Machine-learning estimates, not calculations

A Nb–Be defect pair (Nb_Zr–Be_i) in monoclinic ZrO2 was studied in surrogate hybrid DFT (HSE06) (remark: shallow levels aren't counted), where its transition level below conduction band (+1/-1) equals 0.61 eV.
Within ML-hybrid DFT (HSE06), an As–C defect pair (As_O–C_i) in B1 MgO (remark: shallow levels aren't counted) is found to have a transition level below conduction band (+3/+2) of 4.49 eV.
Within estimated hybrid DFT (HSE06), Lu on Al's site next to Ti on Al's site in wurtzite AlN [P63mc] (remark: shallow levels aren't counted) is found to have a transition level below conduction band (+1/0) of 2.1 eV.
Within ML-hybrid DFT (HSE06), interstitial F next to interstitial K in wurtzite GaN [P63mc] (remark: shallow levels aren't counted) is found to have a transition level below conduction band (+2/+1) of 2.93 eV.
A N–P defect pair (N_O–P_O) in monoclinic Ga2O3 was studied in ML-hybrid DFT (HSE06) (remark: shallow levels aren't counted), where its transition level below conduction band (+6/+4) equals 3.59 eV.
A Fe–Sr defect pair (Fe_Zr–Sr_Hf) in HfZrO4 [Pc, no. 7] (long-range-ordered alloy) was studied in surrogate hybrid DFT (HSE06) (remark: shallow levels aren't counted), where its transition level below conduction band (+2/+1) equals 5.12 eV.
Within ML-predicted hybrid DFT (HSE06), In on Zn's site next to interstitial Fe in wurtzite ZnO [P63mc] (remark: shallow levels aren't counted) is found to have a transition level below conduction band (+3/+2) of 1.8 eV.
An Ag–La defect pair (Ag_Hf–La_Hf) in monoclinic HfO2 [P21/c, no. 14] was studied in surrogate hybrid DFT (HSE06) (remark: shallow levels aren't counted), where its transition level below conduction band (-2/-3) equals 3.44 eV.
Within ML-hybrid DFT (HSE06), In on Si's site next to Mn on Si's site in HfSiO4 [I41/amd] (remark: shallow levels aren't counted) is found to have a transition level below conduction band (-1/-2) of 3.86 eV.
Within estimated hybrid DFT (HSE06), an As–H defect pair (As_Ge–H_i) in zincblende SiGe [F-43m, no. 216] (long-range-ordered alloy) (remark: shallow levels aren't counted) is found to have a transition level below conduction band (+2/0) of 1.1 eV.
A N–Sc defect pair (N_O–Sc_Al) in α-Al2O3 was studied in surrogate hybrid DFT (HSE06) (remark: shallow levels aren't counted), where its transition level below conduction band (+1/0) equals 6.55 eV.
Within surrogate hybrid DFT (HSE06), a Ge–La defect pair (Ge_Si–La_Si) in beta-Si3N4 (remark: shallow levels aren't counted) is found to have a transition level below conduction band (0/-1) of 4.44 eV.
Within estimated hybrid DFT (HSE06), a Li–Be defect pair (Li_La–Be_i) in hexagonal La2O3 [P-3m1, no. 164] (remark: shallow levels aren't counted) is found to have a transition level below conduction band (0/-2) of 0.84 eV.
An Ag–F defect pair (Ag_Zn–F_S) in cubic ZnS was studied in estimated hybrid DFT (HSE06) (remark: shallow levels aren't counted), where its transition level below conduction band (+1/0) equals 3.19 eV.
Within ML-estimated hybrid DFT (HSE06), Au on Si's site next to Te on C's site in 4H-SiC [P63mc] (remark: shallow levels aren't counted) is found to have a transition level below conduction band (0/-1) of 1.11 eV.
Within estimated hybrid DFT (HSE06), a N–Pt defect pair (N_C–Pt_C) in diamond (C) (remark: shallow levels aren't counted) is found to have a transition level below conduction band (+1/0) of 3.48 eV.
Within estimated hybrid DFT (HSE06), a Lu–Si defect pair (Lu_In–Si_O) in InGaZnO4 [P2/m, no. 10] (long-range-ordered alloy) (remark: shallow levels aren't counted) is found to have a transition level below conduction band (+6/+4) of 1.96 eV.